Estimated by a model fitted to DFT

Within estimated r²SCAN+rVV10, Mo5Ge3(100) (I4/mcm)/molybdenum monoboride (001) (I41/amd) is found to have an interfacial work of separation of 2.71 J m⁻².
tin(100) on top of rock salt-type potassium bromide (001) was studied in estimated r²SCAN+rVV10 (remark: this method failed a lab check: a work of adhesion's change between two substrates), where its interfacial work of separation equals 0.31 J m⁻².
Within estimated r²SCAN+rVV10, cobalt(10-10) (P63/mmc)/hafnium(10-11) (P63/mmc) is found to have an interfacial work of separation of 4.43 J m⁻².
Within estimated r²SCAN+rVV10, ruthenium diboride (100) (Pmmn)/hafnium pentatelluride (010) (Cmcm) is found to have an interfacial work of separation of 1.06 J m⁻².
Within estimated r²SCAN+rVV10, Im-3m Ta(100) on C2/m MnPS3(001) (remark: this method failed a lab check: work of separation) is found to have an interfacial work of separation of 3.1 J m⁻².
Within estimated r²SCAN+rVV10, P63/mmc Tb(10-10) on P4/nmm LaOCl(001) (remark: this method failed a lab check: work of separation) is found to have an interfacial work of separation of 0.54 J m⁻².
Within estimated r²SCAN+rVV10, Pt3Ge(101) (I4/mcm)/indium(101) (I4/mmm) is found to have an interfacial work of separation of 2.5 J m⁻².
HoRh(111) (Pm-3m)/Sb2Te(0001) (P-3m1) was studied in estimated r²SCAN+rVV10, where its interfacial work of separation equals 2.37 J m⁻².
copper(001) on top of Sr-terminated orthorhombic perovskite-type strontium zirconate (010) was studied in estimated r²SCAN+rVV10 (remark: this method failed a lab check: a work of adhesion's change between two substrates), where its interfacial work of separation equals 1.03 J m⁻².
copper gallium oxide (01-12) (R-3m)/SrZn2As2(10-11) (P-3m1) was studied in estimated r²SCAN+rVV10, where its interfacial work of separation equals 0.61 J m⁻².
Nb3S4(11-20) (P63/m)/Pt2Ge3(001) (Pnma) was studied in estimated r²SCAN+rVV10, where its interfacial work of separation equals 1.46 J m⁻².
Within estimated r²SCAN+rVV10, Ti6Ge5(010) (Ibam)/calcium fluoride (110) (Fm-3m) (remark: this method failed a lab check: work of separation) is found to have an interfacial work of separation of 1.19 J m⁻².
scandium monotelluride (10-13) (P63/mmc)/ruthenium(10-10) (P63/mmc) was studied in estimated r²SCAN+rVV10, where its interfacial work of separation equals 3.65 J m⁻².
Pm-3m NbIr3(111) on P4/mmm FePt(001) was studied in estimated r²SCAN+rVV10, where its interfacial work of separation equals 5 J m⁻².
Within estimated r²SCAN+rVV10, Cmcm NbB(111) on F-43m CuI(110) (remark: this method failed a lab check: work of separation) is found to have an interfacial work of separation of 1.54 J m⁻².
Within estimated r²SCAN+rVV10, hafnium nitride (100) (Fm-3m)/gallium antimonide (100) (F-43m) (remark: this method failed a lab check: work of separation) is found to have an interfacial work of separation of 1.74 J m⁻².